Ba3CaO4 (#5)
functional: ML-r2SCANh
remark: without LO-TO splitting
highest-frequency Γ mode without LO–TO splitting: 417 cm⁻¹

YNi2Ge2 (I4/mmm)
functional: ML-r2SCAN meta-GGA
remark: without LO-TO splitting
highest-frequency Γ mode without LO–TO splitting: 264 cm⁻¹

Ag2ScGaS4 (#82)
functional: ML-r2SCAN meta-GGA
remark: without LO-TO splitting
highest-frequency Γ mode without LO–TO splitting: 369 cm⁻¹

Lu(SO4)(OH) (#31)
functional: ML-r2SCAN meta-GGA
remark: without LO-TO splitting
highest-frequency Γ mode without LO–TO splitting: 3775 cm⁻¹

BaGa(BO3)F2 (#190)
functional: ML-r2SCAN meta-GGA
remark: without LO-TO splitting
highest-frequency Γ mode without LO–TO splitting: 1265 cm⁻¹

SrSc9Al2Bi3O22 (#26)
functional: ML-r2SCAN meta-GGA
remark: without LO-TO splitting
highest-frequency Γ mode without LO–TO splitting: 846 cm⁻¹

Sr5B2As6 (Pbam)
functional: ML-r2SCAN+rVV10
remark: without LO-TO splitting
highest-frequency Γ mode without LO–TO splitting: 839 cm⁻¹

Ba5Sr2Mg3F20 (Cmc21)
functional: ML-r2SCAN meta-GGA
remark: without LO-TO splitting
highest-frequency Γ mode without LO–TO splitting: 520 cm⁻¹

Rb3Ta3Cu7O15 (#15)
functional: ML-r2SCAN meta-GGA
remark: without LO-TO splitting
highest-frequency Γ mode without LO–TO splitting: 835 cm⁻¹

NiFeSe4 (#14)
functional: ML-r2SCAN meta-GGA
remark: without LO-TO splitting
highest-frequency Γ mode without LO–TO splitting: 281 cm⁻¹

Zr4BN3 (#139)
functional: ML-r2SCAN+rVV10
remark: without LO-TO splitting
highest-frequency Γ mode without LO–TO splitting: 623 cm⁻¹

SrZn(SeO3)2 (#14)
functional: ML-r2SCAN meta-GGA
remark: without LO-TO splitting
highest-frequency Γ mode without LO–TO splitting: 860 cm⁻¹

Sc3Sb5O12 (#229)
functional: ML-r2SCAN meta-GGA
remark: without LO-TO splitting
highest-frequency Γ mode without LO–TO splitting: 728 cm⁻¹

CaAgGaF6 (#163)
functional: ML-r2SCAN meta-GGA
remark: without LO-TO splitting
highest-frequency Γ mode without LO–TO splitting: 531 cm⁻¹

Na2Zr3Cu6Pd4 (Im-3)
functional: ML-r2SCAN+rVV10
remark: without LO-TO splitting
highest-frequency Γ mode without LO–TO splitting: 251 cm⁻¹

SrBi2S4 (#166)
functional: ML-r2SCAN+rVV10
remark: without LO-TO splitting
highest-frequency Γ mode without LO–TO splitting: 277 cm⁻¹

Zr2TiMn6Se18 (#25)
functional: ML-r2SCAN+rVV10
remark: without LO-TO splitting
highest-frequency Γ mode without LO–TO splitting: 295 cm⁻¹

Ca3WO6 (#14)
functional: ML-r2SCANh
remark: without LO-TO splitting
highest-frequency Γ mode without LO–TO splitting: 823 cm⁻¹

NbMgO4 (C2)
functional: ML-r2SCAN+U
remark: without LO-TO splitting
highest-frequency Γ mode without LO–TO splitting: 942 cm⁻¹

Tl2RuCl4F2 (C2/m)
functional: ML-r2SCAN+rVV10
remark: without LO-TO splitting
highest-frequency Γ mode without LO–TO splitting: 548 cm⁻¹

SrTi(NbO4)2 (#12)
functional: ML-r2SCAN meta-GGA
remark: without LO-TO splitting
highest-frequency Γ mode without LO–TO splitting: 910 cm⁻¹

MgCdS2 (P3m1)
functional: ML-r2SCAN meta-GGA
remark: without LO-TO splitting
highest-frequency Γ mode without LO–TO splitting: 337 cm⁻¹

Ba2Se3Ga (#1)
functional: ML-r2SCAN+rVV10
remark: without LO-TO splitting
highest-frequency Γ mode without LO–TO splitting: 268 cm⁻¹

Sr3Ge2P4 (#15)
functional: ML-r2SCAN+rVV10
remark: without LO-TO splitting
highest-frequency Γ mode without LO–TO splitting: 372 cm⁻¹